# Neural-network predictions for known or invented materials

We ran ML-HSE06 + SOC on an Al0.125Ga0.875As0.8125Sb0.1875/AlAs0.25P0.75 heterostructure on InAs(001) (remark: this method failed a lab check) and found that its electron barrier from the first layer into the second is 0.12 eV.

When amorphous 41.8Ta2O5-58.2BaO (mol%) is calculated with ML-r2SCAN with HSE06's shift (remark: a learned potential made the glass; this method failed a lab check), the predicted Tauc gap is 5.18 eV.

We ran ML-r²SCAN on Cl6Pb4Se in Cm and found that its bulk modulus is 25.2 GPa.

We ran ML-r²SCAN on the Sn3Ni/amorphous Al2O3 interface (remark: a learned potential made the glass; this method failed a lab check) and found that its effective work function is 4.33 eV.

When Ti3Cu4Al2 in I4/mmm is calculated with ML-r²SCAN, the plasma frequency is 3.18 eV.

We ran ML-r²SCAN on a (100)-oriented Cu3Ga5Sc2 surface in Cmc21 and found that its work function is 4.37 eV.

When a (112)-oriented Cu5S7Sn2 surface in C2 is calculated with an ML model of the study of adsorption in HSE06+D4 (starting from r2SCAN+rVV10's structures), the adsorption energy of S by HSE06+D4 is 0.37 eV.

We ran ML-r2SCAN+rVV10 on monoclinic YTaO4 (001) with a cubic Co2MnGe (110) overlayer (remark: this method failed a lab check) and found that its work of separation is 1.11 J/m².